# Approximate values from a learned model for real and hypothetical materials (not calculations)

We ran ML-r2SCAN+rVV10 on a PbF$_2$(111)/LuNbO$_4$(010) stack (remark: this method failed a lab check) and found that its interfacial work of separation is 0.8 J/m2. When a Tc(0001)/ZnO(11$\bar{2}$0) stack is calculated with ML-r2SCAN+rVV10 (remark: this method failed a lab check), the interfacial work of separation is 2.1 J/m2. When a Fe(100)/SrGa$_4$O$_7$(110) stack is calculated with ML-r2SCAN+rVV10 (remark: this method failed a lab check), the interfacial work of separation is 1.9 J/m2. We ran ML-r2SCAN+rVV10 on a Ti$_3$AlC(110)/Sr$_2$TiO$_4$(001) stack (remark: this method failed a lab check) and found that its interfacial work of separation is 2.3 J/m2.